| Formula | Space group | Case | Theory | Remark | Result |
|---|---|---|---|---|---|
| CuP2Se | Pbca | N on Se's site | ML-r2SCAN+rVV10 with HSE06 band edges | further charges may be stable | (1−/0) defect level above the top of the valence band 0.5 eV |
| orthorhombic Au4La3Ca3 | Amm2 | - | ML-DFT (PBEsol) | - | K0 53 GPa |
| monoclinic Ni5GeO8 | C2/m | - | ML-r2SCAN+U and HSE06 | - | static relative permittivity 10 |
| orthorhombic Mn4In9Y11 | Cmmm | - | ML-r2SCAN meta-GGA | - | formation enthalpy -0.5 eV/atom |
| amorphous Si91Al9 oxynitride with 19% N | - | - | ML-r2SCAN meta-GGA | a learned potential made the glass | estimated electronic gap counting tail states 4.1 eV |
| amorphous boron scandium aluminum oxynitride (B0.39Sc0.33Al0.28O1.072N0.285) | - | - | ML-r2SCAN+rVV10 | a learned potential made the glass | formation energy -2.7 eV/atom |
| orthorhombic CdHg2S3 | Fdd2 | at 300 K | ML-r2SCAN meta-GGA | - | lattice contribution to thermal conductivity in the isotopically pure limit 0.5 W/m-K |
| monoclinic Rh9Co18Ta6Y2La | C2/m | - | ML-r2SCAN meta-GGA | - | free-carrier plasma frequency 2.2 eV |
| tetragonal Np2Ba2RbKS8 | I4mm | at 300 K | ML-r2SCAN+rVV10 | - | lattice contribution to thermal conductivity in the isotopically pure limit 0.9 W/m-K |
| triclinic CdMg4Sr15Te12Se8 | P-1 | - | ML-G0W0 with spin-orbit coupling | - | estimated electronic band gap 3.0 eV |
| triclinic CoTaC4O12 | P-1 | - | an ML model of an optimally tuned hybrid with spin-orbit coupling | - | estimated electronic band gap 5.0 eV |
| cubic Zr12Ti18Ga3Sb5Pd2 | Pm-3 | - | ML-r2SCAN meta-GGA | - | free-carrier plasma frequency 2.0 eV |
| monoclinic Ag2SiS3 | P2_1/c | (001) surface plane | ML-r2SCAN meta-GGA | - | surface formation energy 0.2 J/m^2 |
| amorphous barium silicon titanium oxynitride (Ba0.47Si0.38Ti0.15O1.23N0.2) | - | - | ML-r2SCAN+rVV10 | a learned potential made the glass | elastic modulus 58 GPa |
| orthorhombic AlNb3B4 | Pmmm | - | ML-r2SCAN meta-GGA | - | shear modulus μ 165 GPa |
| cubic Rh3IrB | Pm-3m | - | ML-r2SCAN meta-GGA | - | free-carrier plasma frequency 5.9 eV |
| monoclinic BeSiO3 | C2/c | vanadium atom occupying a Be lattice site | ML-HSE06 hybrid DFT | further charges may be stable | (1−/0) defect level above the top of the valence band 6.7 eV |
| orthorhombic GaPt5Mg2 | Cmmm | (110) surface plane | ML-r2SCAN meta-GGA | - | work function 4.4 eV |
| rhombohedral Mg3SeO6 | R-3 | - | ML-r2SCAN meta-GGA | - | formation enthalpy -2.2 eV/atom |
| tetragonal Zn2HgMgS4 | I-42m | point defect N_S, in the growth that favours it most | ML-r2SCAN with HSE06 band edges | further charges may be stable | formation energy (EF = Eg/2) 3.4 eV |
| triclinic C7H6BFO2 | P-1 | - | ML-r2SCAN+rVV10 | - | electron band mass 4 m₀ |
| amorphous Mg0.85N0.08B0.07 (2.483 g/cc) | - | - | ML-r2SCAN+rVV10 | a learned potential made the glass | elastic modulus 64 GPa |
| F-terminated diamond(001) contacted by TiTe | - | - | ML-r2SCAN with HSE06 band edges | this method failed a lab check | Schottky barrier to the conduction band 0.7 eV |
| Li3AcP2 | Pbam | (100) surface | ML-r2SCAN meta-GGA | - | ionization potential 3.4 eV |
| monoclinic La2O4 | C2/m | at 300 K | ML-r2SCAN meta-GGA | - | lattice contribution to thermal conductivity in the isotopically pure limit 9 W/m-K |
| Ir(001) bonded to Ti-terminated Ti2GaC(0001) | - | - | ML-r2SCAN+rVV10 | this method failed a lab check | W_sep 6.6 J/m^2 |
| interface of Ge0.40625Si0.59375 with Ge0.5Si0.5, (110) orientation, at the in-plane lattice constant of Ge | - | - | ML-HSE06+SOC | this method failed a lab check | valence band offset of Si0.59375Ge0.40625 with respect to Si0.5Ge0.5 0.0 eV |
| monoclinic ZnNiMg2 | C2/m | - | ML-r2SCAN meta-GGA | - | formation enthalpy -0.1 eV/atom |
| monoclinic VFeLa2O6 | P2_1/c | - | ML-r2SCAN+U | - | K0 173 GPa |
| monoclinic Sn6C5 | C2/m | (010) surface plane | ML-r2SCAN meta-GGA | - | work function 4.2 eV |
| tetragonal Be2SrN2 | I4/mcm | point defect B_N | ML-r2SCAN with HSE06 band edges | further charges may be stable | (0/1+) defect level above the top of the valence band 1.3 eV |
| bilayer TcTe2 | - | - | ML-r2SCAN+rVV10 | this method failed a lab check | work of separation W_sep 0.33 J/m^2 |